ML-r²SCAN+rVV10 gives Sn2TiTeO4F18 (space group #166) (remark: without LO-TO splitting) an ω_max(Γ) of 1297 cm^-1.
ML-DFT-HSE06 predicts that the (10-11) surface plane of ordered MoSe0.5S1.5 (space group #156) (from the bulk band edges) has an E_vac − E_VBM of 5.5 eV.
ML-r²SCAN+rVV10 predicts that melt-quenched amorphous Ge7Te81Se12 (at.%) (remark: a learned potential made the glass) has a Young's modulus of 18 GPa.
ML-DFT-HSE06 predicts that the vanadium chromium ruthenium oxide VCr2Ru5O14 (space group #1) has a high-frequency relative permittivity of 10.